# Properties predicted by machine learning for real and hypothetical materials (not calculations)

We ran ML-r2SCAN on CuMg4O5 in C2/m (evaluated at temperature T = 300 K) and found that its κ_lat without phonon-isotope scattering is 16.8 W m⁻¹ K⁻¹.

We ran ML-r2SCAN on YMoN3 in C2/c and found that its lattice contribution to the thermal conductivity at 300 K (directional average, single isotope per element, r2SCAN + BTE) is 6.2 W m⁻¹ K⁻¹.